ML-r²SCAN+rVV10 predicts that CaGaO2Cl (C2/m) has a bulk modulus B$_0$ of 73 GPa.

ML-r2SCAN gives Al$_{21}$Co$_2$Hf$_{14}$Rh$_8$ (P6$_3$/mmc) an estimated band gap of 0.00 eV.

ML-r2SCAN predicts that Ba$_3$HfIn$_3$O$_{10}$ (P2$_1$) has a shear modulus of 61 GPa.

ML-r²SCAN+rVV10 predicts that C$_2$H$_8$N$_5$O$_3$P (P2$_1$/c) has an electron band mass of 5.3 m0.